# Machine-learning estimates for known or invented materials (not calculations)

[ML-r²SCAN+rVV10] (10-10)-oriented K2PbMnBr6 surface (R3): surface energy σ = 0.2 J/m2
[ML-r²SCAN+rVV10 with HSE06 band edges] TiW(110) [Fd-3m] [bcc (110)]/AlN(10-10) [P63mc] stack, coincidence cell 2 (remark: this method failed a lab check): n-type barrier height = 2.4 eV
[ML-r²SCAN+rVV10] RbIrH2Cl8 (P-1): estimated electronic band gap = 0.3 eV
[ML-r²SCAN+rVV10] CsPbGaTe3 (Cmcm): lattice contribution to the thermal conductivity at room temperature (directional average, single isotope per element, r2SCAN + BTE) = 0.5 W/(m·K)
[ML-DFT (r2SCAN)] ZrIBr (Pnnm): compression modulus = 20 GPa
[ML-r²SCAN+rVV10] film of TeO3(01-12) [R-3c] on SrZnF4(112) [I41/a] (remark: this method failed a lab check): work of separation = 1.6 J/m2
[ML-r²SCAN+rVV10 with HSE06 band edges] BP(110) [F-43m] with an AgLaOS(001) [P4/nmm] overlayer: valence-band edge of AgLaOS above that of BP = 0.6 eV
[ML-r²SCAN+rVV10] film of RuSb2(010) [Pnnm] on Cu2CdSiSe4(010) [Pmn21] (remark: this method failed a lab check): work of separation = 0.5 J/m2